Machine-learning estimates, not calculations

| crystal | functional | remark | work of separation [J/m²] |
|---|---|---|---|
| Pt2Si(112) grown on ZrGeTe4(010) | ML-predicted r2SCAN+rVV10 | this method failed a lab check: work of separation | 0.8 |
| TbTe(100) grown on ScNi2(111) | ML-predicted r2SCAN+rVV10 | - | 2.1 |
| Ta2C(0001) grown on ZnO(10-10) | ML-predicted r2SCAN+rVV10 | this method failed a lab check: work of separation | 3.4 |
| ThN(111) grown on Pd2Si(0001) | ML-predicted r2SCAN+rVV10 | - | 4.2 |
| Ta2Si(112) grown on ScAl3(111) | ML-predicted r2SCAN+rVV10 | - | 3.3 |
| interface between Mg(0001) and tetragonal zirconia-structured ZrO2(101) | ML-predicted r2SCAN+rVV10 | this method failed a lab check: a work of adhesion's change between two substrates | 0.8 |
| InN(11-20) grown on CuRhO2(01-12) | ML-predicted r2SCAN+rVV10 | - | 1.7 |
| PdCu3(110) grown on cubic C(100) | ML-predicted r2SCAN+rVV10 | this method failed a lab check: work of separation | 2.7 |
| Rh(111) on Re-ended ReB2(0001) (rhenium diboride structure) | ML-predicted r2SCAN+rVV10 | this method has passed no lab check, and failed one on pairs that react | 5.4 |
| P63/mmc BN(0001) on Cmcm AgCuS(001) | ML-predicted r2SCAN+rVV10 | - | 0.3 |
| Tc(0001) grown on ZnSb2O6(100) | ML-predicted r2SCAN+rVV10 | this method failed a lab check: work of separation | 3.1 |
| TeO2(100) grown on TeO3(01-12) | ML-predicted r2SCAN+rVV10 | - | 0.8 |